Surrogate-model predictions

Im-3m K(100) deposited on Fm-3m TbAs(100) was studied in estimated r2SCAN+rVV10, where its work of separation per unit area equals 0.68 J/m².

R-3m PdCoO2(01-15) on I-42m Cu2HgSiTe4(110) was studied in estimated r2SCAN+rVV10 (remark: this method failed a lab check: work of separation), where its work of separation per unit area equals 1.49 J/m².

P-62m Pd2Si(0001) on P6/mmm NdGa2(0001) was studied in estimated r2SCAN+rVV10, where its work of separation per unit area equals 2.9 J/m².

Pm-3m TiRe(110) deposited on P4/mbm Nb3B2(100) was studied in estimated r2SCAN+rVV10, where its work of separation per unit area equals 5.18 J/m².